Estimates from a network trained on simulations for possibly hypothetical materials

We ran ML-DFT-r2SCAN on the neutral V_Rh defect in tetragonal ZrZn2NiIrPdRh2 [P4mm] (rhodium-rich environment) and found that its formation enthalpy is 1.25 eV. We ran ML-r2SCAN+rVV10 on a neutral Cu vacancy in CuB2P5 [I-42m] (Cu-rich) and found that its formation enthalpy is 1.02 eV. When the neutral V_Te defect in orthorhombic BaCaLuCuTeSe3 [Cmc2_1] (tellurium-rich environment) is calculated with ML-r2SCAN+rVV10, the formation enthalpy is 3.84 eV. When the neutral V_Sc defect in monoclinic Sc2TaC3 [C2/m] (scandium-rich environment) is calculated with ML-DFT-r2SCAN, the formation enthalpy is 6.43 eV. When the neutral V_Ni defect in hexagonal RhNiF2 [P6_3/mmc] (nickel-rich environment) is calculated with ML-DFT-r2SCAN, the formation enthalpy is 0.54 eV. We ran ML-r2SCAN+rVV10 on the neutral V_Cu defect in trigonal NiCuAs2 [P-3m1] (copper-rich environment) and found that its formation enthalpy is 0.27 eV. We ran ML-DFT-r2SCAN on the neutral V_Pt defect in orthorhombic Ti3Pt4Ga [Pmmm] (platinum-rich environment) and found that its formation enthalpy is 2.43 eV. We ran ML-DFT-r2SCAN on a neutral Mg vacancy in Mg3Sc2Si12Ni [P-4m2] (Mg-rich) and found that its formation enthalpy is 1.00 eV. We ran ML-DFT-r2SCAN on the neutral V_Mn defect in orthorhombic MgMn [Pnma] (manganese-rich environment) and found that its formation enthalpy is 0.89 eV. We ran ML-r2SCAN+rVV10 on the neutral V_Ge defect in monoclinic Cr3Ge2Te4 [Cm] (germanium-rich environment) and found that its formation enthalpy is 0.45 eV. When the neutral Vac_V defect in monoclinic CsVSe2S [C2/m] (vanadium-rich environment) is calculated with ML-r2SCAN+rVV10, the formation enthalpy is 4.21 eV. We ran ML-DFT-r2SCAN on a neutral La vacancy in Na11La13N2Se3S20 [Pm] (La-rich) and found that its formation enthalpy is 5.55 eV.